Machine-learning estimates, not calculations

estimated DFT-HSE06 predicts that vanadium migration by the interstitial mechanism in InGaZnO4 in P2/m (ordered crystalline, charge +1) has a migration barrier of 0.96 eV. ML-predicted DFT-HSE06 predicts that the Sr_Ga–Va_Sb pair in zinc blende GaSb in #216 has a binding energy E_b (neutral pair from neutral constituents, > 0 is attractive) of 1.68 eV. estimated DFT-HSE06 predicts that the Mg_C–F_i pair in C in #227 has a binding energy E_b (Fermi level at the conduction band minimum, > 0 is attractive) of -1.09 eV. estimated DFT-HSE06 predicts that the Mg_Al–Mg_Al pair in theta-Al2O3 has a binding energy E_b ((Mg_Al–Mg_Al)⁻¹ formed from Mg_Al⁻¹ + Mg_Al⁰, > 0 is attractive) of 0.25 eV. surrogate DFT-HSE06 predicts that La on Al's site next to Mn on La's site in rhombohedral LaAlO3 in R-3c has a binding energy E_b (Fermi level in the middle of the gap, > 0 is attractive) of 0.69 eV. surrogate DFT-HSE06 gives the Hf_W–N_S pair in 2H-WS2 (remark: shallow levels aren't counted) a (-2/-3) level's depth below the conduction band minimum of 0.17 eV. estimated DFT-HSE06 gives the B_C–Pt_Si pair in 3C-SiC a binding energy E_b ((B_C–Pt_Si)⁺¹ formed from B_C⁰ + Pt_Si⁺¹, > 0 is attractive) of 1.88 eV. surrogate DFT-HSE06 predicts that the Cu_Zr–Mg_Hf pair in ordered Hf0.5Zr0.5O2 in #7 (an ordered alloy) (remark: shallow levels aren't counted) has a (-1/-2) level relative to the valence band maximum of 1.53 eV. ML-estimated DFT-r2SCAN predicts that Pd hopping between interstitial positions in Sc2O3 (scandium oxide) in #206 (bixbyite, charge state 0) has a migration barrier of 0.93 eV. surrogate DFT-HSE06 gives the Au_Ge–Be_Ge pair in diamond-cubic Ge in #227 a binding energy E_b (Fermi level in the middle of the gap, > 0 is attractive) of 0.05 eV. ML-estimated DFT-HSE06 predicts that P on Ge's site next to interstitial Cl in alpha-quartz GeO2 in P3121 (remark: shallow levels aren't counted) has a (+1/0) level relative to the valence band maximum of 2.86 eV. surrogate DFT-HSE06 gives the F_As–Ti_Ga pair in zinc blende GaAs (remark: shallow levels aren't counted) a (+2/+1) level relative to the valence band maximum of 0.46 eV. estimated DFT-HSE06 gives Ni on Si's site next to interstitial Mn in diamond cubic Si in Fd-3m (remark: shallow levels aren't counted) a (0/-1) level relative to the valence band maximum of 1.02 eV. ML-DFT-HSE06 gives the C_i–Cu_i pair in quartz (SiO2) in #154 a binding energy E_b ((C_i–Cu_i)⁺¹ formed from C_i⁰ + Cu_i⁺¹, > 0 is attractive) of 0.93 eV. ML-estimated DFT-r2SCAN predicts that vanadium hopping between interstitial positions in ZnTe (zinc telluride) in #216 (zinc-blende, charge state +1) has a migration barrier of 0.84 eV. ML-DFT-HSE06 gives Sn on Si's site next to Te on N's site in Si2N2O in Cmc21 (remark: shallow levels aren't counted) a (-1/-3) level relative to the valence band maximum of 6.19 eV.